These calculated values have been blurred a little, so none is exact

compound & space group & case & functional & remark & result \\
\hline
beta-Ga2O3 & - & nearest-neighbour configuration of an extra H atom between lattice sites and one C atom in place of a host O atom & approximate HSE06 & the host may rearrange around C_O(+2) & binding energy (attraction positive) for C_O(+2) + H_i(+1) → C_O–H_i(+3) 0.05 eV \\
monoclinic ZrO2 & - & first-neighbour pair formed by Sr on the Zr sublattice and Y substituting for Zr & approximate HSE06 & the host may rearrange around Sr_Zr–Y_Zr(0); the host may rearrange around Sr_Zr(0) & binding energy (positive if they attract) (between neutral defects) 0.73 eV \\
cubic diamond (C) & - & Be on C's site next to S on C's site & approximate HSE06 & - & binding energy (positive if they attract) (Be_C(-2) + S_C(+2) → Be_C–S_C(0)) 6.07 eV \\
hexagonal La2O3 & - & F on O's site next to Hf on La's site & approximate HSE06 & a level of F_O(0) may be missing & energy released by the reaction F_O(0) + Hf_La(-1) → F_O–Hf_La(-1) 0.88 eV \\
monoclinic HfO2 & - & V_O-V_O complex & approximate HSE06 & - & reaction energy gain for v_O(-2) + v_O(-1) → v_O–v_O(-3) 0.32 eV \\
germanium & - & Bi_Ge-N_Ge complex & approximate HSE06 & - & E_B (neutral) 1.67 eV \\
wurtzite AlN & P63mc & Hf on Al's site next to Y on Al's site & approximate HSE06 & - & binding energy for E_F pinned at the valence band's top -0.32 eV \\